Predictions of a model fitted to DFT for known or invented materials (not calculations).

1. amorphous Ge-As (17 at.% As, balance Ge): ML-HSE06 (remark: a learned potential made the glass) predicted gap without tail states 1.53 eV
2. amorphous AlTaSiON (14.1 at.% Al, 11.2 at.% Ta, 10.8 at.% Si, 50.5 at.% O and 13.4 at.% N): ML-r2SCAN (remark: a learned potential made the glass) predicted gap with tail states 2.85 eV
3. amorphous As-Te-Se-Si-Ga (29 at.% Te, 15 at.% Se, 12 at.% Si and 11 at.% Ga, balance As): ML-HSE06 (remark: a learned potential made the glass) predicted gap without tail states 1.72 eV
4. amorphous S60Ta40 oxide: ML-r2SCAN (remark: a learned potential made the glass) predicted gap with tail states 3.38 eV
5. amorphous Ge16As6Se78: ML-r²SCAN+D3 (remark: a learned potential made the glass) predicted gap without tail states 1.75 eV
6. amorphous aluminum lanthanum silicon oxide (Al0.84La0.12Si0.04O1.52): ML-r2SCAN (remark: a learned potential made the glass) predicted gap with tail states 4.14 eV
7. amorphous Ge-Se-Ga (38 at.% Se and 16 at.% Ga, balance Ge): ML-r²SCAN+D3 (remark: a learned potential made the glass) predicted gap without tail states 1.42 eV
8. amorphous SiTiON (25.3 at.% Si, 11.4 at.% Ti, 43 at.% O and 20.3 at.% N): ML-r2SCAN (remark: a learned potential made the glass) predicted gap with tail states 1.98 eV
9. amorphous magnesium aluminum silicon oxide (Al/(Mg+Al+Si) = 0.34, Si/(Mg+Al+Si) = 0.15): ML-HSE06 (remark: a learned potential made the glass) predicted gap with tail states 4.91 eV
10. amorphous SiSrYON (23.9 at.% Si, 11 at.% Sr, 4.3 at.% Y, 52.4 at.% O and 8.5 at.% N): ML-r2SCAN (remark: a learned potential made the glass) predicted gap with tail states 3.73 eV
11. amorphous Al55Mg36Ga9 oxide: ML-HSE06 (remark: a learned potential made the glass) predicted gap with tail states 4.73 eV
12. amorphous Si55La29Y16 oxide: ML-r2SCAN (remark: a learned potential made the glass) predicted gap with tail states 4.59 eV
13. amorphous Si75Sc25 oxynitride with 9% N: ML-HSE06 (remark: a learned potential made the glass) predicted gap with tail states 4.86 eV
14. amorphous Si79La10Mg6Al5 oxide: ML-r2SCAN (remark: a learned potential made the glass) predicted gap with tail states 4.45 eV
15. amorphous S-In-Mg (27 at.% In and 6 at.% Mg, balance S): ML-r²SCAN+D3 (remark: a learned potential made the glass) predicted gap without tail states 1.97 eV
16. amorphous Ge30Sb21Te49: ML-HSE06 (remark: a learned potential made the glass) predicted gap without tail states 1.18 eV
17. amorphous Ge68Al25Y7 oxynitride with 5% N: ML-HSE06 (remark: a learned potential made the glass) predicted gap with tail states 4.35 eV
18. amorphous Te-Ge (41 at.% Ge, balance Te): ML-r²SCAN+D3 (remark: a learned potential made the glass) predicted gap without tail states 0.90 eV
19. amorphous Te-Se-Ge-Ga (29 at.% Se, 27 at.% Ge and 14 at.% Ga, balance Te): ML-HSE06 (remark: a learned potential made the glass) predicted gap without tail states 1.65 eV
20. amorphous lanthanum silicon aluminum oxide (Si/(La+Si+Al) = 0.26, Al/(La+Si+Al) = 0.25): ML-r2SCAN (remark: a learned potential made the glass) predicted gap with tail states 4.36 eV
21. amorphous silicon yttrium aluminum oxide (Y/(Si+Y+Al) = 0.29, Al/(Si+Y+Al) = 0.2): ML-HSE06 (remark: a learned potential made the glass) predicted gap with tail states 5.75 eV
22. amorphous S-As-Te-Si (32 at.% As, 9 at.% Te and 3 at.% Si, balance S): ML-r²SCAN+D3 (remark: a learned potential made the glass) predicted gap without tail states 1.85 eV
23. amorphous SiScLaON (27.7 at.% Si, 7.6 at.% Sc, 2.7 at.% La, 44.7 at.% O and 17.4 at.% N): ML-r2SCAN (remark: a learned potential made the glass) predicted gap with tail states 3.28 eV
24. amorphous tantalum silicon titanium yttrium oxide (Si/(Ta+Si+Ti+Y) = 0.31, Ti/(Ta+Si+Ti+Y) = 0.19, Y/(Ta+Si+Ti+Y) = 0.06): ML-HSE06 (remark: a learned potential made the glass) predicted gap with tail states 4.56 eV
25. amorphous Sb44Sr28Y24Ti4 oxide: ML-r2SCAN (remark: a learned potential made the glass) predicted gap with tail states 3.26 eV
26. amorphous As41Sb28Te8S23: ML-HSE06 (remark: a learned potential made the glass) predicted gap without tail states 1.57 eV
27. amorphous lanthanum silicon tantalum oxide (Si/(La+Si+Ta) = 0.42, Ta/(La+Si+Ta) = 0.12): ML-HSE06 (remark: a learned potential made the glass) predicted gap with tail states 5.53 eV
28. amorphous Se-Si-Sb (9 at.% Si and 7 at.% Sb, balance Se): ML-r²SCAN+D3 (remark: a learned potential made the glass) predicted gap without tail states 1.55 eV
29. amorphous Si78Ti13Y9 oxide: ML-r2SCAN (remark: a learned potential made the glass) predicted gap with tail states 3.56 eV
30. amorphous silicon tantalum aluminum oxide (Ta/(Si+Ta+Al) = 0.3, Al/(Si+Ta+Al) = 0.25): ML-r2SCAN (remark: a learned potential made the glass) predicted gap with tail states 3.76 eV
31. amorphous silicon lanthanum aluminum oxide (La/(Si+La+Al) = 0.45, Al/(Si+La+Al) = 0.06): ML-HSE06 (remark: a learned potential made the glass) predicted gap with tail states 5.74 eV
32. amorphous Se-Sb (46 at.% Sb, balance Se): ML-HSE06 (remark: a learned potential made the glass) predicted gap without tail states 1.66 eV